Values estimated by a neural network for possibly hypothetical materials:

[ML-r2SCAN] orthorhombic Ba2O3Zr(001) surface (Immm): work function = 2.18 eV
[ML-r²SCAN with HSE06's shift] non-crystalline Si0.5B0.32Ta0.18O1.93 (remark: a learned potential made the glass; this method failed a lab check): predicted E_Tauc = 5.52 eV